Within ML-r²SCAN+rVV10 with HSE06 band edges, the Mo(110)/AlPO₄(10−12) (berlinite type) interface is found to have an n-type barrier height of 2.77 eV.

Within ML-r²SCAN with HSE06 band edges, a TaRh₃ contact on GaN(000-1) (remark: this method failed a lab check) is found to have an n-type barrier height of 1.17 eV.

Within ML-r²SCAN+rVV10 with HSE06 band edges, an orthorhombic VB(001) contact to tetragonal SnO₂(100) (remark: this method failed a lab check) is found to have an n-type barrier height of -0.40 eV.

C₄H₂₀MnN₂F₁₀Se₂ [P-1, No. 2] was studied in ML-r²SCAN+U+rVV10 (remark: without LO-TO splitting), where its top zone-centre optical mode equals 3529 cm^-1.